Values estimated by a neural network for real and hypothetical materials (not simulated directly)

Within ML-DFT-r2SCAN, monoclinic Ti2SrO5 (C2/m) is found to have a mh of 3.3 mₑ.
Within ML-r2SCAN+rVV10 with HSE06 band edges, a Sn dopant on an As site in hexagonal CaAs (P-62m) (in the growth that favours it most) (remark: further charges may be stable) is found to have a midgap formation energy of 1.67 eV.
triclinic HoSe2 (P-1) (temperature: 300) was studied in ML-DFT-r2SCAN, where its mean κ_lat at 300 K with no phonon–isotope scattering (r2SCAN phonon BTE) equals 2.32 W/mK.
ZnF2(101) deposited on WSe2(0001) was studied in ML-r2SCAN+rVV10 with HSE06 band edges, where its valence band step from WSe2 to ZnF2 equals -4.31 eV.
Zn2Si2SbP3 (C2) was studied in ML-r2SCAN, quasi-harmonic to first order, where its r2SCAN-calculated average linear thermal expansivity at T = 300 K equals 5.9 ppm/°C.
Cs2TlYI6 (P21/c) was studied in ML-r2SCAN+rVV10, where its predicted band gap equals 3.32 eV.
A N dopant on an O site in monoclinic TaTi2GaO8 (P2/m) was studied in ML-DFT-HSE06 (remark: further charges may be stable), where its acceptor ionization energy (0/-) equals 1.53 eV.
amorphous Zr54Hf39Ti7 oxide was studied in ML-r2SCAN with HSE06's shift (remark: a learned potential made the glass; this method failed a lab check), where its predicted band gap energy by the Tauc method equals 4.62 eV.
the Zr/O-terminated diamond(110) metal-semiconductor junction was studied in ML-r2SCAN with HSE06 band edges (remark: this method failed a lab check), where its n-SBH equals 3.44 eV.
O vacancy (Vac(O)) diffusion in monoclinic LaBiO3 (C2/c) (ion charge: -2, path: the easiest) was studied in ML-r2SCAN on a learned potential's paths, where its diffusion barrier equals 0.53 eV.
A (11-1)-oriented surface of monoclinic Ta2Ca2Se7 (C2/m) (from the bulk band edges) was studied in ML-DFT-r2SCAN, where its E_vac − E_VBM equals 6.07 eV.
Ir(001) bonded to olivine-type BeAl2O4(100) was studied in ML-r2SCAN+rVV10 (remark: this method failed a lab check), where its W_sep equals 2.05 J/m2.
Ag2GeSe2S (Cmc21) was studied in ML-r2SCAN and HSE06, where its total (electronic + ionic) dielectric constant equals 10.8.
tetragonal YSc2B2 (P4/mbm) was studied in ML-DFT-r2SCAN, where its shear modulus equals 63 GPa.
Within ML-DFT-r2SCAN, amorphous Ge24Sb53Te23 (remark: a learned potential made the glass) is found to have a static relative permittivity εr of 39.5.
the interface of La0.5Y0.5Al0.5In0.5O3 with PbTiO3, (001) orientation, at the in-plane lattice constant of SrTiO3 was studied in an ML model of a dielectric-dependent hybrid+SOC (remark: this method failed a lab check), where its conduction band step from La0.5Y0.5Al0.5In0.5O3 to PbTiO3 equals -2.71 eV.
Within ML-r2SCAN+rVV10 with HSE06 band edges, Fm-3m TbAs(100) on Pbcn CaB2O4(001) (remark: this method failed a lab check; 4f levels left out) is found to have an n-SBH of 2.81 eV.
Within ML-DFT-r2SCAN, a (12-32)-oriented surface of rhombohedral Bi3As4 (R32) is found to have a γ_surf of 0.31 J/m2.
Within ML-GW (G0W0 from r2SCAN), monoclinic ScNO4 (P2/c) is found to have a predicted band gap of 5.99 eV.
As as a dilute alloying solute in cubic Mo (Im-3m) was studied in ML-DFT-r2SCAN, where its solution energy relative to the elemental solute equals 0.46 eV.
Within ML-r2SCAN+rVV10, amorphous (WO3)0.804(TiO2)0.138(La2O3)0.058 (remark: a learned potential made the glass) is found to have a volumetric mass density of 5.41 g cm⁻³.
Within ML-DFT-HSE06, amorphous As36Se64 (remark: a learned potential made the glass) is found to have a predicted Eg excluding tail states of 2.19 eV.
Within ML-r2SCAN with HSE06's shift, amorphous (GeO2)0.54(WO3)0.46 (remark: a learned potential made the glass; this method failed a lab check) is found to have a predicted band gap energy by the Tauc method of 4.35 eV.
Within ML-DFT-r2SCAN, monoclinic AlGa2MnSe6 (C2/c) is found to have a shear modulus of 26.6 GPa.